Crystal & Space group & System & Functional & Remark & Result \\
\hline
Er$_{3}$Sc$_{2}$BS$_{3}$O$_{6}$ & P2$_{1}$ & (001) surface plane, from the bulk band edges & ML-HSE & 4f levels left out & valence band maximum below the vacuum level 7.1 eV \\
CaMg on an amorphous ZrO$_{2}$ substrate & - & - & ML-r²SCAN & a learned potential made the glass & unrelaxed work of separation 2.9 J m⁻² \\
Cu$_{4}$Se$_{3}$Po & Pmn2$_{1}$ & (011) surface plane & ML-r2SCAN+rVV10 & - & surface energy 0.4 J m⁻² \\
AlB2-type YSi$_{2}$(10$\bar{1}$1)/Bi$_{2}$Te$_{2}$Se(0001) & - & - & ML-r2SCAN+rVV10 with HSE06 band edges & this method failed a lab check & electron Schottky barrier -0.8 eV \\
K$_{2}$Ti$_{5}$Ce$_{10}$Si$_{32}$ & P1 & - & ML-TASK & - & predicted bandgap energy 0.0 eV \\
K$_{2}$BaAg$_{2}$Ge$_{2}$Se$_{7}$ & P$\bar{1}$ & - & ML-r2SCAN+rVV10 & without LO-TO splitting & highest phonon wavenumber at q = 0 (without LO–TO splitting) 294 cm^-1 \\
PdTe on In2AsP(001) & - & - & ML-r2SCAN with HSE06 band edges & this method failed a lab check & electron Schottky barrier 0.1 eV \\
TiCo$_{2}$Ga/H-terminated diamond(001) contact & - & - & ML-r2SCAN with HSE06 band edges & this method failed a lab check & electron Schottky barrier 4.9 eV \\